Estimates, from a fitted model

compound | ML-estimated ion-clamped dielectric constant
FeI3 6.0
CdIn3Na3S3Se4 5.6
Hf0.94Ge0.06S1.92 7.2
GeNb2O6 6.2
Sr0.1Ba0.9O 3.82
In2ZnO4 3.87
TaNd4FeAsO8 5.5
CaMg3O12Ti4 4.92
Ba2Mg2O22Rh12 6.8
Cd0.05Mg1.95Si 14.0
CdAg2GeSe3.89S0.11 7.4
In5KMnTe14Zn5 7.7
EuCl1.98Br1.02 3.75
Al0.41In0.05B0.432Ga0.108N 4.14
N2Ni 10.2
Ge3Lu4O12 3.32
BaGdCoO4 4.76
GeS4W 8.6
Bi6O12W 6.1
Br3Lu 3.45
H4Si 2.37
CaSe0.3S0.7O4 2.66
Co3P8Pt 21.7
Zn0.92Fe0.08S 5.4